Estimates, from a fitted model

ML-estimated static relative permittivity
BaTa2Sb2O9 183
WS3F16 4.73
Ta3NdBa3O12 32.0
SnC3O8 5.8
Ta2TiZnO8 30.0
ZnCl2O6 6.1
Mn2NdTaO6 25.1
TiYbPO6 16.2
NiH12P2O12 5.2
Cu4NdB3O10 8.9
K10Rb2Se5S 6.3